Rough figures, taken from calculations and perturbed at random

Calculations on the F_O-Ga_Ge complex in rutile GeO2 with approximate HSE06 yield an equilibrium binding energy at the conduction band's bottom of 0.63 eV.
Calculations on the V_As defect adjacent to Si at a site normally held by Al in zinc-blende AlAs with approximate HSE06 (remark: Si_Al–v_As can rearrange into a lower defect) yield a depth of the +2/0 level below the CBM of 1.19 eV.
With approximate HSE06, we obtain for C on O's site next to La on Hf's site in HfO2 (Pca21) a -1/-2 level relative to the VBM of 4.01 eV.
With approximate HSE06, we obtain for K interstitial carrying total charge +1 in GaSb (F-43m) (zinc-blende) an energy barrier for diffusion (excluding formation) (in all three dimensions) of 1.56 eV.
With approximate r2SCAN, we obtain for the Ni interstitial in charge state +2 in In2O3 (bixbyite, unpaired electrons: 2) a rate-limiting migration barrier (in all three dimensions) of 1 eV.
With approximate HSE06, we obtain for a single F atom replacing O as a nearest neighbour of H at an interstitial site in β-Ga2O3 (C2/m) a neutral-state association energy of 0 eV.
Calculations on a complex of substitutional Ga on the As site and Be occupying one Ga site at nearest-neighbour separation in zinc-blende GaAs with approximate HSE06 (remark: at or just beyond a band edge in HSE06) yield a thermodynamic -2/-3 level above the valence band of 1.35 eV.
Calculations on Mg on Si's site next to Zr on Si's site in alpha-quartz SiO2 with approximate HSE06 (remark: Mg_Si–Zr_Si(0) has rearranged away from the named sites; the host may rearrange around Mg_Si–Zr_Si(0); the host may rearrange around Mg_Si(0)) yield a binding energy with pair and constituents neutral of 2.06 eV.
Calculations on the Li_Mg-V_Mg pair in MgO (Fm-3m) with approximate HSE06 (remark: the host may rearrange around Li_Mg–v_Mg(+1)) yield a binding energy (positive if they attract) (Li_Mg(0) + v_Mg(+1) → Li_Mg–v_Mg(+1)) of 1.35 eV.
Calculations on one F atom in place of a host O atom next to La at a site normally held by Zr in monoclinic ZrO2 with approximate HSE06 yield a binding energy, neutral complex from neutral partners of 5.35 eV.
Calculations on the Mg-on-Si substitution paired with a single Sc atom replacing Si at nearest-neighbour distance in 4H-SiC (P63mc) with approximate HSE06 yield a binding energy associated with Mg_Si(0) + Sc_Si(0) → Mg_Si–Sc_Si(0) of 0.24 eV.
With approximate r2SCAN, we obtain for P_Ge + V_Ge complex in the -2 charge state in Ge (diamond-cubic, unpaired electrons: 1) (remark: At the lowest form or the saddle a carrier is only weakly bound, and spreads over much of the supercell) a migration enthalpy (in all three dimensions) of 1.66 eV.
With approximate HSE06, we obtain for F on N's site next to Ge on Ga's site in hexagonal GaN a binding energy of the +3 complex of -1.21 eV.
Calculations on F_O with a neighbouring V_O in the +1 charge state in La2O3 (hexagonal) with approximate r2SCAN (remark: At the highest saddle the closed shell isn't the lowest electronic state; In r2SCAN a state with 2 unpaired electrons is lower at the lowest form or the saddle, and no path was calculated in it) yield a migration enthalpy (within the (0 0 1) plane) of 1.45 eV.
Calculations on the V_Si-O_i complex in beta-Si3N4 with approximate HSE06 (remark: v_Si–O_i(0) can rearrange into a lower defect; v_Si–O_i(-1) can rearrange into a lower defect; v_Si–O_i can rearrange into a lower defect) yield a 0/-1 level relative to the VBM of 1.55 eV.
With approximate HSE06, we obtain for the Ar interstitial, q = 0 in wurtzite BeO a rate-limiting migration barrier (in all three dimensions) of 1.16 eV.